Surrogate-model predictions

ML-predicted HSE06 run on 4H-SiC, Cl on C's site next to interstitial Li (remark: shallow levels aren't counted) finished: thermodynamic +2/+1 level above the valence band = 2.3 eV